Values estimated by a neural network for known or invented materials.

Calculations on amorphous Sb21S35Te30Se14 with ML-r2SCAN+rVV10 (remark: a learned potential made the glass) yield a Young's modulus of elasticity of 19.1 GPa.
With ML-HSE06, we obtain for the (310) surface of Ba4In2Te2O5 [P4/mbm] (from the bulk band edges) an ionisation energy of 4.00 eV.
With ML-r2SCAN, we obtain for the (121) surface of Sr2Zn2Al [Immm] a work function φ of 2.92 eV.
Calculations on the Ti0.8Gd0.2O1.63N0.18/MoS2 monolayer interface with ML-r2SCAN with hybrid band edges (remark: a learned potential made the glass; this method failed a lab check) yield a ΔEc (Ti0.8Gd0.2O1.63N0.18 relative to MoS2) of 0.88 eV.
Calculations on the Ni2In3–InGaAs2(110) interface with ML-r2SCAN yield an interfacial energy per unit area (γ_int) of 0.84 J/m².
Calculations on the (10-14) face of Nb4C3Sb2 [R-3m] with ML-RPBE yield a RPBE-calculated adsorption energy E_ads for CH3 of 0.58 eV.
Calculations on non-crystalline Zn0.6Si0.2W0.15Mg0.05O1.5 with ML-r2SCAN+rVV10 (remark: a learned potential made the glass) yield a Young's modulus of elasticity of 74 GPa.
Calculations on FrCeAgS3 (francium cerium silver sulfide) [P-1] (at T = 300 K) with ML-r2SCAN yield a lattice thermal conductivity κl in the absence of isotopic disorder of 1.10 W/(m·K).
With ML-r2SCAN, we obtain for the Pd2Ga–Si(100) interface an interfacial energy per unit area (γ_int) of 0.45 J/m².
With ML-r2SCAN+rVV10, we obtain for cubic GeTe(100) grown on cubic MgAl2O4(111) (remark: this method failed a lab check) a work of separation per unit area of 1.65 J/m².
With ML-r2SCAN, we obtain for the (211) surface of RhSi8 [I4/mcm] a work function φ of 4.74 eV.
With ML-r2SCAN+rVV10, we obtain for tetragonal NbP(001) grown on rock-salt PbPo(100) (remark: this method failed a lab check) a work of separation per unit area of 2.43 J/m².
With ML-r2SCAN+rVV10, we obtain for K10Na3Li2Tl5Sb10 [I-4m2] an average electron effective mass of 0.32 m_0.
Calculations on W2Hf5C2O7 [C2/m] with ML-r2SCAN (remark: without LO-TO splitting) yield a maximum zone-center phonon frequency (no LO-TO splitting) of 785 cm⁻¹.
With ML-r2SCAN with hybrid band edges, we obtain for amorphous La0.7B0.3O1.5 on GaN (remark: a learned potential made the glass; this method failed a lab check) a ΔEc (La0.7B0.3O1.5 relative to GaN) of 2.17 eV.
Calculations on In0.75Ga0.25As/Al0.625Ga0.375As0.5Sb0.5, (001) orientation, at the in-plane lattice constant of InP with ML-HSE06 + spin-orbit coupling (remark: this method failed a lab check) yield a barrier height for holes going from In0.75Ga0.25As to Al0.625Ga0.375As0.5Sb0.5 of -0.06 eV.
With ML-r2SCAN+rVV10, we obtain for cubic RbCl(110) grown on monoclinic ScTaO4(110) (remark: this method failed a lab check) a work of separation per unit area of 0.52 J/m².
Calculations on interstitial hydrogen in TlCdN3O6 [R3] with ML-DD-RSH-CAM (remark: further charges may be stable) yield a (0/-) acceptor level above the valence band of 3.88 eV.
Calculations on body-centered cubic W(111) grown on orthorhombic Ag3PS4(010) with ML-r2SCAN+rVV10 (remark: this method failed a lab check) yield a work of separation per unit area of 2.90 J/m².
With ML-r2SCAN with HSE06 band edges, we obtain for an oxygen self-interstitial in Pb3Ti2O7 (lead titanium oxide) [Imm2] (remark: further charges may be stable) a (0/-) acceptor level above the valence band of 1.13 eV.
With an ML model of a dielectric-dependent hybrid + spin-orbit coupling, we obtain for PbTiO3/Ba0.5Pb0.5TiO3 on Ba0.5Ca0.5TiO3(001) (remark: this method failed a lab check) a barrier height for holes going from PbTiO3 to Ba0.5Pb0.5TiO3 of 0.15 eV.
Calculations on GaMgPSe [R3m] with ML-r2SCAN yield a formation energy from the elements of -0.90 eV/atom.
With ML-r2SCAN, we obtain for RbCoTe2 (rubidium cobalt telluride) [P-3m1] a high-frequency dielectric constant of 12.1.
Calculations on NbTlTeO6 [Ima2] with ML-r2SCAN (remark: without LO-TO splitting) yield a maximum zone-center phonon frequency (no LO-TO splitting) of 882 cm⁻¹.